Surrogate-model predictions

formula  system  method  remark  result
2H-WSe₂  copper–oxygen defect pair (Cu_W–O_Se)  ML-estimated HSE06  shallow levels aren't counted  charge-state transition level (3−/2−) referenced to the VBM 1.34 eV
β-Si₃N₄  sodium–zinc defect pair (Na_Si–Zn_Si)  ML-HSE06  -  E_bind (Fermi level in the middle of the gap, energy released on pairing) -1.65 eV